Formula	Space group	Case	Theory	RPBE ΔE_ads(*S) [eV]
PdRh intermetallic	No. 194	(11-20) face	ML-RPBE	-1.80